# Estimates from a network trained on simulations for known or invented materials

We ran ML-HSE06 + spin-orbit coupling on the Si1−xGex (x = 0.21875)/In0.5Al0.5As0.375P0.625 heterojunction, pseudomorphic on Si0.75Ge0.25(001) (remark: this method failed a lab check) and found that its electron barrier from the first layer into the second is 0.28 eV.
We ran ML-r2SCAN on Mo2Y2C3 (C2/m) and found that its phonon-limited resistivity at 300 K is 58 μΩ cm.
When AgNbK5SeNO3 (R-3) is calculated with ML-r2SCAN+rVV10, the hole mass is 7.6 m_e.
When the MgS0.4375Se0.3125Te0.25/HgxMg1−xS (x = 0.6875) heterojunction, pseudomorphic on InP(110) is calculated with ML-HSE06 + spin-orbit coupling (remark: this method failed a lab check), the hole barrier from the first layer into the second is 0.00 eV.
We ran ML-r2SCAN+rVV10 on Pd2TaSe3 (P2_1/m) and found that its estimated band gap is 0.00 eV.
We ran ML-r2SCAN and HSE06 on MoIn2O6 (Pbcn) and found that its electronic permittivity is 4.98.
When Mg(0001) on Ti-ended Ti2SC(0001) (211 MAX structure) is calculated with ML-r2SCAN+rVV10 (remark: this method failed a lab check), the work of separation is 2.63 J/m².
We ran ML-r2SCAN+rVV10 on non-crystalline (SiO2)0.592(GeO2)0.291(Al2O3)0.117 (remark: a learned potential made the glass) and found that its formation energy is -2.66 eV/atom.
We ran an ML model of a dielectric-dependent hybrid + spin-orbit coupling on the β-Ga2O3/β-AlInxGa1−xO3 (x = 0.25) heterojunction, pseudomorphic on β-Al1.5In0.25Ga0.25O3(001) (remark: this method failed a lab check) and found that its electron barrier from the first layer into the second is 0.52 eV.
When Cs2ThAs2O8 (R3) is calculated with ML-r2SCAN, the hole mass is 14.5 m_e.
When the LaGaxSc1−xO3 (x = 0.25)/Sr0.5Pb0.5Hf0.25Ti0.75O3 heterojunction, pseudomorphic on La0.5Y0.5Al0.25Sc0.75O3(001) is calculated with an ML model of a dielectric-dependent hybrid + spin-orbit coupling (remark: this method failed a lab check), the electron barrier from the first layer into the second is -2.86 eV.
When Ca2SrLi2Ge2Te4Se2 (R-3m) is calculated with ML-r2SCAN, the electronic permittivity is 9.0.
When orthorhombic indium phosphate (010) with a half-Heusler TaRuSb(100) overlayer is calculated with ML-r2SCAN+rVV10 with HSE06 band edges, the valence offset (film less substrate) is 2.76 eV.
We ran ML-HSE06 + spin-orbit coupling on the indium antimonide/In0.75Al0.25As0.125Sb0.875 heterojunction, pseudomorphic on InSb(001) (remark: this method failed a lab check) and found that its hole barrier from the first layer into the second is 0.05 eV.
We ran ML-HSE06 on the (100) surface of Be2Bi2O5 (P21/c) (from the bulk band edges) and found that its ionization energy is 5.83 eV.
We ran ML-r2SCAN on non-crystalline (WO3)0.551(Ta2O5)0.21(La2O3)0.145(Bi2O3)0.094 (remark: a learned potential made the glass) and found that its static dielectric constant is 15.6.
When InZnCuLa (F-43m) is calculated with ML-r2SCAN, the estimated band gap is 0.00 eV.
When amorphous Si68Al16Y16 oxide is calculated with ML-r2SCAN+rVV10 (remark: a learned potential made the glass), the density is 2.85 g/cm³.
When Ca2OCl2 (Ibam) is calculated with ML-r2SCAN, averaged at 300 K, over all directions, the mean hole mass is 2.99 mₑ.
When Mo3P on SiGe(110) is calculated with ML-r2SCAN with HSE06 band edges (remark: this method failed a lab check), the electron barrier is 0.67 eV.
When ZrGaSi (Cmcm) is calculated with ML-r2SCAN (remark: without LO-TO splitting), the highest zone-center phonon is 339 cm⁻¹.
When Y7HgS5 (Cmcm) is calculated with ML-HSE06, the estimated band gap is 0.00 eV.
We ran ML-r2SCAN on a crystalline Mo3TaC4/zirconia stack, with 4.5 interfacial O atoms per nm² (remark: a learned potential made the glass) and found that its unrelaxed work of separation is 3.25 J/m².
When the δ-Ni2Si(101)/trigonal lanthanum oxysulfide (01-11) contact is calculated with ML-r2SCAN+rVV10 with HSE06 band edges (remark: this method failed a lab check), the electron barrier is 1.53 eV.